Output of a DFT surrogate

* MgY₂Sb₆Se₁₅ in P4̄2m, #111: ML-r2SCAN+rVV10 net moment 0.000 μB per atom
* Mo₅Ti₂ZrC₄N₄ in P6̄m2, #187: ML-DFT (r2SCAN) net moment 0.000 μB per atom